Estimated by a model fitted to DFT

We ran ML-estimated r²SCAN+rVV10 on Cmcm YSi(111) on Fm-3m Rb2S(111) (remark: this method failed a lab check: work of separation) and found that its work of separation is 0.38 J/m².